SrCa5O6 [C2/m], interstitial Ga | an ML model of the study of a defect (r2SCAN, against HSE06's band edges) (remark: further charges may be stable) | defect's formation energy in mid-gap, under the growth that favours it: 3.70 eV
ordered Ga$_{0.75}$Al$_{0.25}$N [Cm], substitutional Mg on the Al site ($\mathrm{Mg_{Al}}$) | an ML model of the study of a defect (r2SCAN, against HSE06's band edges, with one trapped carrier's self-interaction removed) (remark: further charges may be stable) | defect's formation energy in mid-gap, under the growth that favours it: 0.70 eV
AgRhO$_{2}$ [R$\bar{3}$m], substitutional I on the O site ($\mathrm{I_{O}}$), at the allowed chemical potentials that minimize its formation energy | ML-r2SCAN with HSE06 band edges (remark: further charges may be stable) | formation energy with Fermi level in mid gap: 3.33 eV
YSc$_{2}$In$_{3}$Se$_{6}$ [C2/m], substitutional Sn on the In site ($\mathrm{Sn_{In}}$), at the allowed chemical potentials that minimize its formation energy | ML-r2SCAN+rVV10 with HSE06 band edges (remark: further charges may be stable) | formation energy with Fermi level in mid gap: 0.81 eV
ordered InAs$_{0.75}$P$_{0.25}$ [P$\bar{4}$3m], H interstitial ($\mathrm{H_{i}}$), at the allowed chemical potentials that minimize its formation energy | ML-r2SCAN+rVV10 with HSE06 band edges (remark: further charges may be stable) | formation energy with Fermi level in mid gap: 1.35 eV
MgAl$_{2}$C$_{2}$ [Cmce], C vacancy ($\mathrm{V_{C}}$), at the allowed chemical potentials that minimize its formation energy | ML-r2SCAN with HSE06 band edges (remark: further charges may be stable) | formation energy with Fermi level in mid gap: 2.24 eV
NaErO$_{2}$ [C2/c], substitutional Ca on the Na site ($\mathrm{Ca_{Na}}$), at the allowed chemical potentials that minimize its formation energy | ML-r2SCAN with HSE06 band edges (remark: further charges may be stable) | formation energy with Fermi level in mid gap: -0.86 eV
Mg$_{3}$Sb$_{2}$ [P$\bar{3}$m1], substitutional Zn on the Mg site ($\mathrm{Zn_{Mg}}$), at the allowed chemical potentials that minimize its formation energy | ML-r2SCAN+rVV10 with HSE06 band edges (remark: further charges may be stable) | formation energy with Fermi level in mid gap: 0.30 eV
Ga$_{4}$CO$_{4}$ [Cmc2$_{1}$], substitutional N on the C site ($\mathrm{N_{C}}$), at the allowed chemical potentials that minimize its formation energy | ML-r2SCAN with HSE06 band edges (remark: further charges may be stable) | formation energy with Fermi level in mid gap: 0.08 eV
C$_{24}$H$_{28}$N$_{4}$O$_{14}$ [P1], substitutional P on the N site ($\mathrm{P_{N}}$), at the allowed chemical potentials that minimize its formation energy | ML-r2SCAN+rVV10 with HSE06 band edges (remark: further charges may be stable) | formation energy with Fermi level in mid gap: 3.01 eV
BeZrN$_{2}$ [P3m1], antisite N on the Be sublattice ($\mathrm{N_{Be}}$), at the allowed chemical potentials that minimize its formation energy | ML-r2SCAN with HSE06 band edges (remark: further charges may be stable) | formation energy with Fermi level in mid gap: 4.43 eV
La$_{3}$AgSiS$_{7}$ [P6$_{3}$], substitutional Sr on the Ag site ($\mathrm{Sr_{Ag}}$), at the allowed chemical potentials that minimize its formation energy | ML-r2SCAN with HSE06 band edges (remark: further charges may be stable) | formation energy with Fermi level in mid gap: 1.79 eV
As$_{2}$Te$_{3}$ [P2$_{1}$/m], As vacancy ($\mathrm{V_{As}}$), at the allowed chemical potentials that minimize its formation energy | ML-r2SCAN with HSE06 band edges (remark: further charges may be stable) | formation energy with Fermi level in mid gap: 0.01 eV
Mg$_{2}$Ga$_{2}$S$_{5}$ [P$\bar{3}$m1], S vacancy ($\mathrm{V_{S}}$), at the allowed chemical potentials that minimize its formation energy | ML-r2SCAN with HSE06 band edges (remark: further charges may be stable) | formation energy with Fermi level in mid gap: 0.79 eV
Y$_{3}$IrO$_{6}$ [R$\bar{3}$], N interstitial ($\mathrm{N_{i}}$), at the allowed chemical potentials that minimize its formation energy | ML-r2SCAN with HSE06 band edges (remark: further charges may be stable) | formation energy with Fermi level in mid gap: 3.27 eV
Ba$_{2}$SrWO$_{6}$ [R$\bar{3}$], substitutional S on the O site ($\mathrm{S_{O}}$), at the allowed chemical potentials that minimize its formation energy | ML-r2SCAN with HSE06 band edges (remark: further charges may be stable) | formation energy with Fermi level in mid gap: 1.32 eV
BiInS3 [Pnma], P on S's site, in the growth that favours it most | ML-r2SCAN+rVV10 with HSE06 band edges (remark: further charges may be stable) | formation energy with Fermi level in mid gap: 1.12 eV
Y$_{4}$Si$_{2}$O$_{7}$S$_{3}$ [I4$_{1}$/amd], substitutional P on the S site ($\mathrm{P_{S}}$), at the allowed chemical potentials that minimize its formation energy | ML-r2SCAN with HSE06 band edges (remark: further charges may be stable) | formation energy with Fermi level in mid gap: 1.86 eV
Li6Sb4S9 [P1], Sb on S's site, in the growth that favours it most | ML-r2SCAN with HSE06 band edges (remark: further charges may be stable) | formation energy with Fermi level in mid gap: 1.45 eV
MoSeS [P-3m1], Sn on Se's site, in the growth that favours it most | ML-r2SCAN+rVV10 with HSE06 band edges (remark: further charges may be stable) | formation energy with Fermi level in mid gap: 1.52 eV
La$_{5}$AuSe$_{8}$ [I$\bar{4}$], substitutional Ho on the Au site ($\mathrm{Ho_{Au}}$) | an ML model of the study of a defect (r2SCAN+rVV10, against HSE06's band edges) (remark: further charges may be stable) | defect's formation energy in mid-gap, under the growth that favours it: 1.26 eV
Ga15AlN16 [Im-3m], Fe on Ga's site, in the growth that favours it most | ML-r2SCAN with HSE06 band edges (remark: further charges may be stable) | formation energy with Fermi level in mid gap: 0.42 eV
ZrSe$_{2}$ [P$\bar{3}$m1], Li interstitial ($\mathrm{Li_{i}}$), at the allowed chemical potentials that minimize its formation energy | ML-r2SCAN+rVV10 with HSE06 band edges (remark: further charges may be stable) | formation energy with Fermi level in mid gap: -0.54 eV
MgSi$_{2}$O$_{5}$ [Pbcn], substitutional Cu on the Si site ($\mathrm{Cu_{Si}}$), at the allowed chemical potentials that minimize its formation energy | ML-r2SCAN with HSE06 band edges (remark: further charges may be stable) | formation energy with Fermi level in mid gap: 2.27 eV